Approximate values: calculated results with some random noise added.

The conduction-band offset (AlAs0.375P0.625 minus Al0.0625Ga0.9375As) that approximate HSE06 + SOC assigns to the junction between Ga0.9375Al0.0625As and AlP0.625As0.375, pseudomorphic on GaAs(001) is -0.2 eV.
Approximate HSE06 + SOC | the junction between Ga0.1875Al0.8125P and Ga0.3125In0.6875P, pseudomorphic on AlAs0.375P0.625(001) | conduction-band offset (In0.6875Ga0.3125P minus Al0.8125Ga0.1875P) | -0.12 eV
The predicted conduction-band offset (In0.625Ga0.375As0.4375P0.5625 minus In0.5625Al0.4375As) for the junction between Al0.4375In0.5625As and In0.625Ga0.375As0.4375P0.5625, pseudomorphic on InP(110), using approximate HSE06 + SOC, is about -0.35 eV.
In the case of the junction between KNbO3 and KSb0.5Nb0.5O3, pseudomorphic on KNb0.5Sb0.5O3(001) (remark: this method failed a lab check: barrier for electrons), the conduction-band offset (KNb0.5Sb0.5O3 minus KNbO3) from approximate dielectric-dependent hybrid + SOC is about 1.28 eV.
The approximate HSE06 + SOC number for the conduction-band offset (In0.8125Ga0.1875Sb minus InAs0.1875Sb0.8125) of the junction between InSb0.8125As0.1875 and Ga0.1875In0.8125Sb, pseudomorphic on InSb(001) (remark: a layer has next to no gap) is about 0.1 eV.
This section concerns the junction between Ga0.9375In0.0625As and Hg0.4375Zn0.5625S0.875Se0.0625Te0.0625, pseudomorphic on Ge(110) (remark: this method failed a lab check: barrier for electrons), whose conduction-band offset (Hg0.4375Zn0.5625S0.875Se0.0625Te0.0625 minus In0.0625Ga0.9375As) in approximate HSE06 + SOC is about -0.64 eV.
If approximate HSE06 + SOC is used for Si0.84375Ge0.0625Sn0.09375/Si on Si(001), the resulting conduction-band offset (Si minus Si0.84375Ge0.0625Sn0.09375) is 0.1 eV.
The conduction-band offset (In0.625Ga0.375As0.8125Sb0.1875 minus Al0.1875Ga0.8125As0.25Sb0.75) that approximate HSE06 + SOC assigns to the junction between Al0.1875Ga0.8125As0.25Sb0.75 and In0.625Ga0.375As0.8125Sb0.1875, pseudomorphic on GaSb(001) is about -0.85 eV.
In the case of the junction between Al0.0625Ga0.9375As0.8125P0.1875 and Al0.875Ga0.125As0.8125P0.1875, pseudomorphic on GaAs(001), the conduction-band offset (Al0.875Ga0.125As0.8125P0.1875 minus Al0.0625Ga0.9375As0.8125P0.1875) from approximate HSE06 + SOC is about -0.14 eV.
Based on approximate HSE06 + SOC, the conduction-band offset (Si0.96875Sn0.03125 minus Si0.84375Ge0.15625) for the junction between Ge0.15625Si0.84375 and Sn0.03125Si0.96875, pseudomorphic on Si0.25Ge0.75(110) is estimated at 0.01 eV.
The conduction-band offset (AlP minus Al0.8125Ga0.1875P) for the junction between Ga0.1875Al0.8125P and AlP, pseudomorphic on GaP0.9375Sb0.0625(001), according to approximate HSE06 + SOC, is 0.00 eV.
Applied to the junction between In0.6875Al0.3125As0.6875Sb0.3125 and GaSb, pseudomorphic on GaSb(110), approximate HSE06 + SOC gives the conduction-band offset (GaSb minus In0.6875Al0.3125As0.6875Sb0.3125) as 0.4 eV.
The approximate dielectric-dependent hybrid + SOC result for the conduction-band offset (Sr0.5Pb0.5ZrO3 minus Ba0.5Pb0.5Hf0.25Sn0.75O3) of the junction between Ba0.5Pb0.5Hf0.25Sn0.75O3 and Pb0.5Sr0.5ZrO3, pseudomorphic on Ba0.5Pb0.5Hf0.25Sn0.75O3(001) (remark: this method failed a lab check: barrier for electrons) is 0.78 eV.
Question: For the junction between Ge0.4375Si0.5625 and Sn0.09375Si0.90625, pseudomorphic on Si0.75Ge0.25(110), what is the conduction-band offset (Si0.90625Sn0.09375 minus Si0.5625Ge0.4375) in approximate HSE06 + SOC? Answer: about -0.2 eV.
